Surrogate-model predictions

Q: What does surrogate r2SCAN+rVV10 give for rhombohedral Bi₄Se₃(0001) on orthorhombic Ag₂BaSnSe₄(010) (remark: this method failed a lab check: work of separation)?
A: The work of separation is 0.3 J/m².

Task: estimate the surrogate r2SCAN+rVV10 result for La(001) in contact with Ta₂B(101) (remark: this method has passed no lab check, and failed one on pairs that react).
Answer: work of separation 3.1 J/m²

Task: estimate the surrogate r2SCAN+rVV10 result for I4/mcm Mo5Si3(110) on Pm-3n V3Ge(110).
Answer: work of separation 5.7 J/m²

Q: What does surrogate r2SCAN+rVV10 give for P63/mmc Ti3AlC2(0001) on Fm-3m Th(111)?
A: The work of separation is 3 J/m².